At the ML-r²SCAN level, the (201) surface of Ti2MnRh (space group P4/mmm) shows a surface energy per unit area of 2.6 J m⁻².

According to ML-r²SCAN, lanthanum magnesium hexaluminate (LaMgAl₁₁O₁₉) (space group Pmma) has an effective mass of a hole (m*h) of 5 m0.

According to ML-r2SCAN+rVV10, Ga–Te–S glass (12 at.% Ga, 60 at.% Te and 28 at.% S) (remark: a learned potential made the glass) has a ΔEf of -0.1 eV atom⁻¹.

According to ML-r2SCAN with HSE06's shift, amorphous Si61Lu39 oxynitride with 58% N (remark: a learned potential made the glass; this method failed a lab check) has an estimated optical band gap (Tauc) of 4.3 eV.

According to ML-r²SCAN, zinc tungsten indium oxide glass (W/(Zn+W+In) = 0.19, In/(Zn+W+In) = 0.09) (remark: a learned potential made the glass) has a static dielectric constant ε0 of 14.

According to ML-HSE06, GaGe₃N₅ (space group C2/m) has an electronic contribution to the dielectric constant of 5.1.

At the ML-r²SCAN level, a neutral vacant Tb site in Tb₂GeIr₂ (space group C2/c) (Tb-rich) shows a formation energy E_f of 3.3 eV.

According to ML-r2SCAN+U+rVV10, MnIn₃O₆ (space group R3̄) has an enthalpy of formation of -1.9 eV atom⁻¹.

According to ML-r²SCAN, La₅Ni₆In₁₁ (space group Cmmm) has an estimated energy band gap of 0.0 eV.

According to ML-r2SCAN+rVV10, a two-layer CuTeBr slab (remark: this method failed a lab check) has a separation energy per unit area of 0.32 J m⁻².

At the ML-r2SCAN with HSE06's shift level, Ta–As glass (87 at.% Ta and 13 at.% As) (remark: a learned potential made the glass; this method failed a lab check) shows an estimated optical band gap (Tauc) of 2.8 eV.

According to ML-r2SCAN+rVV10, aluminum yttrium strontium oxide glass (Y/(Al+Y+Sr) = 0.26, Sr/(Al+Y+Sr) = 0.06) (remark: a learned potential made the glass) has a ρ of 3.8 g/cc.

According to ML-r²SCAN, InAgZnGa2 (space group Cmcm) has a plasma frequency of 6.9 eV.

According to ML-HSE06, Y₅O₂NS₄(201) (space group C2/m) (from the bulk band edges) has a valence band maximum below the vacuum level of 5.7 eV.

According to ML-r2SCAN+rVV10, Ag(XeF₂)₂(NF₆) (space group I4/mcm) has an effective mass of a hole (m*h) of 2.0 m0.

According to ML-r2SCAN+rVV10 with HSE06 band edges, palladium(001)/carbon(001) (diamond structure) has an electron barrier height of 4.5 eV.

At the ML-HSE06 with spin–orbit coupling level, Mg0.25Zn0.75O/AlN on Al0.5625Ga0.4375N(0001) (remark: this method failed a lab check) shows a valence-band edge of Mg₀.₂₅Zn₀.₇₅O above that of AlN of 0.6 eV.

At the ML-DD-RSH-CAM level, Al at the Be position in HgBeTe₂ (space group I4̄2d) (remark: further charges may be stable) shows a transition level ε(0/1+) measured from the VBM of 2.1 eV.

At the ML-r2SCAN+rVV10 level, K₄La₃ScS₈ (space group R3̄m) shows an electron effective mass of 0.8 m0.

At the ML-r2SCAN+rVV10 with HSE06 band edges level, the hexagonal AuSn(101̄1)/tetragonal strontium orthotitanate (001) interface, fit 2 (remark: this method failed a lab check) shows an electron barrier height of 0.7 eV.

According to ML-r2SCANh, Al₂CuHg₂Bi₃S₁₀ (space group I4̄2m) has a static dielectric constant ε0 of 30.

According to ML-r2SCAN+rVV10, amorphous Ge43Zn27Ga23Ni7 oxide (remark: a learned potential made the glass) has a ρ of 4.9 g/cc.

At the ML-r2SCAN+rVV10 level, cubic AuZn(110)/orthorhombic La₂TiO₅(001) (remark: this method failed a lab check) shows a work of separation per unit area of 1.2 J m⁻².

At the ML-r2SCAN+rVV10 level, C15 PrMg₂(100)/cubic gallium arsenide (100) (remark: this method failed a lab check) shows a work of separation per unit area of 2.4 J m⁻².